{"compound": "TiAl₃ on top of N-terminated diamond(111)", "method": "ML-r2SCAN with HSE06 band edges", "remark": "this method failed a lab check", "Schottky barrier Φn [eV]": 1.52}
{"compound": "Hf₂Pd on top of β-Ga₂O₃(001)", "method": "ML-r2SCAN with HSE06 band edges", "remark": "this method failed a lab check", "Schottky barrier Φn [eV]": -0.08}
{"compound": "YAs on ZnO(10-10)", "method": "ML-r2SCAN with HSE06 band edges", "remark": "this method failed a lab check", "Schottky barrier Φn [eV]": -0.10}
{"compound": "PdSn3 on AlN(0001)", "method": "ML-r2SCAN with HSE06 band edges", "remark": "this method failed a lab check", "Schottky barrier Φn [eV]": 2.35}
{"compound": "Sc₃In on top of Si(001), with Er segregation", "method": "ML-r2SCAN with HSE06 band edges", "remark": "this method failed a lab check; 4f levels left out", "Schottky barrier Φn [eV]": 0.11}
{"compound": "NbRh on top of 3C-SiC(001)", "method": "ML-r2SCAN with HSE06 band edges", "remark": "this method failed a lab check", "Schottky barrier Φn [eV]": 0.64}
{"compound": "WRh₃ on top of H-terminated diamond(110)", "method": "ML-r2SCAN with HSE06 band edges", "remark": "this method failed a lab check", "Schottky barrier Φn [eV]": 4.85}
{"compound": "FeSn on Ge(110)", "method": "ML-r2SCAN with HSE06 band edges", "remark": "this method failed a lab check", "Schottky barrier Φn [eV]": 0.54}
{"compound": "Cu₂Sb on top of GaAs(110)", "method": "ML-r2SCAN with HSE06 band edges", "remark": "this method failed a lab check", "Schottky barrier Φn [eV]": 0.72}
{"compound": "AuGa on top of diamond(001)", "method": "ML-r2SCAN with HSE06 band edges", "remark": "this method failed a lab check", "Schottky barrier Φn [eV]": 4.65}
{"compound": "RhTe₂ on top of 4H-SiC(0001)", "method": "ML-r2SCAN with HSE06 band edges", "remark": "this method failed a lab check", "Schottky barrier Φn [eV]": 1.20}
{"compound": "Nb₆C₅ on top of GaN(0001)", "method": "ML-r2SCAN with HSE06 band edges", "remark": "this method failed a lab check", "Schottky barrier Φn [eV]": 1.25}
{"compound": "Hf₅Si₃ on top of Si(001), with Sr segregation", "method": "ML-r2SCAN with HSE06 band edges", "remark": "this method failed a lab check", "Schottky barrier Φn [eV]": 0.23}
{"compound": "Nb₃Au₂ on top of AlGaN₂(0001)", "method": "ML-r2SCAN with HSE06 band edges", "remark": "this method failed a lab check", "Schottky barrier Φn [eV]": 1.21}
{"compound": "Ba on top of β-Ga₂O₃(100)", "method": "ML-r2SCAN with HSE06 band edges", "remark": "this method failed a lab check", "Schottky barrier Φn [eV]": -0.04}
{"compound": "Pd on top of SiGe(110)", "method": "ML-r2SCAN with HSE06 band edges", "remark": "this method failed a lab check", "Schottky barrier Φn [eV]": 0.77}
{"compound": "Pd₂Ga on top of diamond(111)", "method": "ML-r2SCAN with HSE06 band edges", "remark": "this method failed a lab check", "Schottky barrier Φn [eV]": 4.19}
{"compound": "PtTe on top of O-terminated diamond(001)", "method": "ML-r2SCAN with HSE06 band edges", "remark": "this method failed a lab check", "Schottky barrier Φn [eV]": 2.55}
{"compound": "VN on top of Ge(001)", "method": "ML-r2SCAN with HSE06 band edges", "remark": "this method failed a lab check", "Schottky barrier Φn [eV]": 0.74}
{"compound": "YSi on top of AlGaN₂(10-10)", "method": "ML-r2SCAN with HSE06 band edges", "remark": "this method failed a lab check", "Schottky barrier Φn [eV]": 1.77}
{"compound": "ErAs on top of InAlAs₂(110)", "method": "ML-r2SCAN with HSE06 band edges", "remark": "this method failed a lab check; 4f levels left out", "Schottky barrier Φn [eV]": 0.71}
{"compound": "HfSi on top of AlN(10-10)", "method": "ML-r2SCAN with HSE06 band edges", "remark": "this method failed a lab check", "Schottky barrier Φn [eV]": 2.48}
{"compound": "WNi₄ on top of GaSb(001)", "method": "ML-r2SCAN with HSE06 band edges", "remark": "this method failed a lab check", "Schottky barrier Φn [eV]": 0.44}
{"compound": "MgRh on top of 6H-SiC(000-1)", "method": "ML-r2SCAN with HSE06 band edges", "remark": "this method failed a lab check", "Schottky barrier Φn [eV]": 1.52}
{"compound": "PtCoO₂ on top of 3C-SiC(001)", "method": "ML-r2SCAN with HSE06 band edges", "remark": "this method failed a lab check", "Schottky barrier Φn [eV]": 0.35}
{"compound": "Zr₅Ge₃ on top of β-Ga₂O₃(001)", "method": "ML-r2SCAN with HSE06 band edges", "remark": "this method failed a lab check", "Schottky barrier Φn [eV]": -0.03}
{"compound": "ZrRu₂ on top of N-terminated diamond(110)", "method": "ML-r2SCAN with HSE06 band edges", "remark": "this method failed a lab check", "Schottky barrier Φn [eV]": 2.84}
{"compound": "Rh₃Se₈ on top of GaN(10-10)", "method": "ML-r2SCAN with HSE06 band edges", "remark": "this method failed a lab check", "Schottky barrier Φn [eV]": 1.44}
{"compound": "PdSn4 on BAs(001)", "method": "ML-r2SCAN with HSE06 band edges", "remark": "this method failed a lab check", "Schottky barrier Φn [eV]": 1.32}
{"compound": "TiRh3 on 6H-SiC(0001)", "method": "ML-r2SCAN with HSE06 band edges", "remark": "this method failed a lab check", "Schottky barrier Φn [eV]": 1.32}
{"compound": "VNi2Ga on ZnO(000-1)", "method": "ML-r2SCAN with HSE06 band edges", "remark": "this method failed a lab check", "Schottky barrier Φn [eV]": 0.02}
{"compound": "Nb₃Au on top of ZnO(000-1)", "method": "ML-r2SCAN with HSE06 band edges", "remark": "this method failed a lab check", "Schottky barrier Φn [eV]": 0.19}